According to ML-DFT (PBEsol), CuLu5Pd3 (space group P6_3/mcm) has a K0 of 93 GPa.